Estimates for ideal, clean interfaces

PdSe₂(001) on top of BaF₂(110) was studied in ML-r2SCAN+rVV10, where its work of separation equals 0.28 J/m^2.
Mo₂N(101) on top of tetragonal ZrO₂(101) was studied in ML-r2SCAN+rVV10 (remark: this method failed a lab check: work of separation), where its work of separation equals 2.23 J/m^2.
Nd(0001) on top of Nb₄O₅(201) was studied in ML-r2SCAN+rVV10, where its work of separation equals 2.3 J/m^2.
Within ML-r2SCAN+rVV10, I41/amd Sn(100) on R3c Ag3AsSe3(11-20) (remark: this method failed a lab check: work of separation) is found to have a work of separation of 0.74 J/m^2.
Pb(001) on TaB(111) was studied in ML-r2SCAN+rVV10 (remark: this method has passed no lab check, and failed one on pairs that react), where its work of separation equals 1.82 J/m^2.
Within ML-r2SCAN+rVV10, ScRh₃(110) on top of MgAg(100) is found to have a work of separation of 3.25 J/m^2.
Immm V3B4(001) on Im-3m V(111) was studied in ML-r2SCAN+rVV10, where its work of separation equals 5.89 J/m^2.
Within ML-r2SCAN+rVV10, YPt₂(110) on top of InTaO₄(110) (remark: this method failed a lab check: work of separation) is found to have a work of separation of 2.75 J/m^2.
hexagonal MoS₂(0001) on top of LaOF(100) was studied in ML-r2SCAN+rVV10, where its work of separation equals 0.43 J/m^2.
P63/mmc BaAgP(11-20) on P63/m Si3N4(10-10) was studied in ML-r2SCAN+rVV10, where its work of separation equals 1.94 J/m^2.
V(100) on top of Ir(100) was studied in ML-r2SCAN+rVV10, where its work of separation equals 6.23 J/m^2.
HoHg(110) on top of Y₂BiO₂(101) was studied in ML-r2SCAN+rVV10, where its work of separation equals 1.74 J/m^2.